Estimated by a model fitted to DFT

{"formula": "Nb5N6(10-10) [P63/mcm]/BaO2(001) [I4/mmm]", "xc": "ML-r2SCAN+rVV10", "remark": "this method failed a lab check: work of separation", "work of separation [J/m²]": 3.72}